Surrogate-model predictions

{"compound": "Pd₂B(110) with a Ti₂N(111) overlayer", "method": "estimated r²SCAN+rVV10", "interfacial work of separation [J/m2]": 3.29}
{"compound": "C49-type TiSi₂(001) covered by Al(111)", "method": "estimated r²SCAN+rVV10", "remark": "this method has passed no lab check, and failed one on pairs that react", "interfacial work of separation [J/m2]": 2.08}
{"compound": "SrIn₂O₄(100) with an AgScSe₂(101̄0) overlayer", "method": "estimated r²SCAN+rVV10", "interfacial work of separation [J/m2]": 1.09}
{"compound": "ZnAs(010) with a tetragonal YSi₂(001) overlayer", "method": "estimated r²SCAN+rVV10", "remark": "this method failed a lab check: work of separation", "interfacial work of separation [J/m2]": 1.11}
{"compound": "Fm-3m ZrB12(100) on Fd-3m HfW2(110)", "method": "estimated r²SCAN+rVV10", "interfacial work of separation [J/m2]": 5.76}
{"compound": "tetragonal YSi₂(001) with a Ta₂B(001) overlayer", "method": "estimated r²SCAN+rVV10", "interfacial work of separation [J/m2]": 4.65}
{"compound": "Ir₂Si(100) with a NdGa₂(101̄1) overlayer", "method": "estimated r²SCAN+rVV10", "interfacial work of separation [J/m2]": 3.89}
{"compound": "Pnma Ru4Si3(001) on Pnma Ca3SiO(100)", "method": "estimated r²SCAN+rVV10", "remark": "this method failed a lab check: work of separation", "interfacial work of separation [J/m2]": 2.07}